| formula | symmetry | functional | remark | result |
|---|---|---|---|---|
| TlYS₂ | P1̄ | ML-DFT-r2SCAN | without LO-TO splitting | highest zone-center phonon 287 cm-1 |
| B-terminated rhenium diboride-structured ReB₂(0001) covered by RuAl(110) | - | ML-r2SCAN+rVV10 | this method failed a lab check | work of separation 3.72 J/m² |